Machine-learning estimates, not calculations

Formula  Symmetry  System  Functional  Remark  Result
polar orthorhombic HfO2  -  Te_O substitution beside F at an O site  ML-predicted HSE06  -  fixed-charge binding energy for F_O(+1) + Te_O(+4) → F_O–Te_O(+5) -0.29 eV
α-quartz SiO2  -  nearest-neighbor pair of a N interstitial and substitutional S on the O sublattice  ML-predicted HSE06  shallow levels aren't counted  transition level above valence band (0/-1) 4.22 eV
4H-SiC  -  substitutional Se on the C site in the first coordination shell of Se on the C sublattice  estimated HSE06  -  binding energy (positive if they attract) (Se_C(0) + Se_C(+1) → Se_C–Se_C(+1)) 0.29 eV
zinc-blende SiGe  F-43m  Pt on Ge's site next to Zn on Si's site, an ordered alloy  ML-predicted HSE06  shallow levels aren't counted  transition level above valence band (0/-1) 0.31 eV